formula, symmetry, system, theory, E_form [eV]
Ca10Ge6N3, P6_3/mmc, "neutral N monovacancy (VN), nitrogen-rich environment", ML-r²SCAN+rVV10, 2.5
Al7YN8, Cm, "neutral Al monovacancy (VAl), aluminum-rich environment", ML-r2SCAN, 7.9
CuO, F-43m, "neutral O monovacancy (VO), oxygen-rich environment", ML-r2SCAN, 2.3
Ag5YBa2Te6, P-1, "neutral Ba monovacancy (VBa), barium-rich environment", ML-r2SCAN, 5.1
Ge3In7, Im-3m, "neutral In monovacancy (VIn), indium-rich environment", ML-r2SCAN, 0.2
ZnIn4Te2Se, R3, "neutral In vacancy, In-rich", ML-r²SCAN+rVV10, 0.4
Ga2ScN3, Imm2, "neutral N monovacancy (VN), nitrogen-rich environment", ML-r2SCAN, 3.3
Zr2W2N3, C2/m, "neutral N monovacancy (VN), nitrogen-rich environment", ML-r2SCAN, 2.3
SnTbNaO3, C2/m, "neutral O monovacancy (VO), oxygen-rich environment", ML-r2SCAN, 5.2
CdTe, P3_221, "neutral Te monovacancy (VTe), tellurium-rich environment", ML-r²SCAN+rVV10, 2.1
ZnLa2SiO6, P2_1/c, "neutral Zn monovacancy (VZn), zinc-rich environment", ML-r2SCAN, 5.2
HfSrN2, R-3m, "neutral N monovacancy (VN), nitrogen-rich environment", ML-r2SCAN, 2.8